Output of a DFT surrogate (not first-principles results):

| crystal | symmetry | theory | estimated energy difference ΔE (absorption onset minus band gap) [eV] |
|---|---|---|---|
| BaZn2Cr4P6O24 | R-3, #148 | ML-r2SCAN+U shifted to the HSE06 gap | 0.082 |
| Al2SnO4 | Cm, #8 | ML-r2SCAN shifted to the HSE06 gap | 0.243 |
| Sr12Si2Sn3Ge | P4/m, #83 | ML-r2SCAN shifted to the HSE06 gap | 0.212 |
| Tl2MgCl2 | Cmcm, #63 | ML-r2SCAN+rVV10 shifted to the HSE06 gap | 0.571 |